Machine-learning estimates, not calculations

surrogate HSE06 predicts that Sn on Hf's site next to interstitial Fe in monoclinic HfO2 has a binding energy (attraction positive) for Sn_Hf(0) + Fe_i(+3) → Sn_Hf–Fe_i(+3) of 0.2 eV.
surrogate HSE06 gives a Cl atom at an interstitial site paired with a Cu_i interstitial in diamond cubic Si [Fd-3m] a binding energy for E_F pinned at the conduction band's bottom of 0.88 eV.
ML-HSE06 predicts that P on the C site paired with Pd replacing a Si atom in 3C-SiC has a neutral binding energy of 2.26 eV.
ML-predicted HSE06 gives a complex of Hf in place of one Al atom and interstitial Li in theta-Al2O3 [C2/m] a defect-pair binding energy for Hf_Al(-1) + Li_i(-1) → Hf_Al–Li_i(-2) of 0.8 eV.
ML-predicted HSE06 predicts that one Be atom in place of a host C atom in the first coordination shell of the Te-on-C substitution in diamond has a pair binding energy at total charge +1 of 4.53 eV.
surrogate HSE06 predicts that the Ca_Ga-Sc_Ga complex in β-Ga2O3 [C2/m] has an energy released by the reaction Ca_Ga(0) + Sc_Ga(0) → Ca_Ga–Sc_Ga(0) of 0.1 eV.
surrogate HSE06 predicts that Si on the N site next to a V_N vacancy in wurtzite GaN has a binding energy of the +3 complex of 0.19 eV.
surrogate HSE06 gives the first-neighbour pair formed by the In-on-Zr substitution and the Ge-on-Zr substitution in monoclinic ZrO2 a binding energy (positive if they attract) (between neutral defects) of 0.47 eV.